Rough figures, taken from calculations and perturbed at random.

The approximate r²SCAN result for the maximum E_saddle among steps that move the dopant of V_Hf-mediated Ti_Hf diffusion in polar orthorhombic hafnium dioxide (Pca2₁, #29, charge state -4) is about 2.31 eV.
If you need the barrier to migration in the [0 1 0] direction for H migration by the interstitial mechanism in Al2O3 (C2/m, θ-phase, charge +1), approximate HSE gives 0.3 eV.
Based on approximate r²SCAN, the 3D migration barrier for K interstitial migration in zinc-blende aluminium arsenide (F-43m, #216, charge state +1) is estimated at 1.45 eV.
With the approximate HSE functional, the metastable (+3/+2) triple donor level below the conduction band for substitutional C on the O site adjacent to substitutional Hf on the Zr site in monoclinic zirconium oxide (P2₁/c, #14) works out to 1.82 eV.
In the case of substitutional Mg on the Al site adjacent to an Al-site vacancy in sapphire (aluminium oxide) (remark: Mg_Al–v_Al(-4) may not be converged; Mg_Al–v_Al can rearrange into a lower defect; v_Al can rearrange into a lower defect), the association energy ((Mg_Al-V_Al)⁻⁴ formed from Mg_Al⁻¹ + V_Al⁻³, > 0 is attractive) from approximate PBE0 is -1.34 eV.
When Sn interstitial migration in ordered zinc-blende In₀.₅Ga₀.₅As (P-4m2, #115, charge state +2) (remark: In r2SCAN a form with the displaced host atom further from the guest, or the host further rearranged, lies up to 0.1 eV below the lowest compact form) is treated with approximate r²SCAN, the upper-bound migration barrier for 3D percolation is about 0.71 eV.
For reference, the approximate r2SCAN+rVV10 with HSE06 band edges Ec(top layer) - Ec(bottom layer) for BiOCl on antimonene is -1.80 eV.
According to approximate HSE, the E_rel (Si site, Si₀.₅Ge₀.₅ atomic layer 2, main interface site = 0) for In replacing Ge or Si at the interface between Si₀.₅Ge₀.₅ and the Si(001) substrate (1.69×10¹⁴ per cm²) (remark: the alloy is an ordered stand-in) equals 0.0 eV.
Approximate r²SCAN predicts the association energy ((Li_Zn-V_Zn)⁰ formed from Li_Zn⁻¹ + V_Zn⁺¹, > 0 is attractive) for substitutional Li on the Zn site adjacent to a Zn-site vacancy in indium gallium zinc oxide (P2/m, #10, an ordered alloy) (remark: the host may rearrange around Li_Zn–v_Zn(0); the host may rearrange around v_Zn(+1); a lower state of v_Zn(+1) may be missing) to be about 0.3 eV.
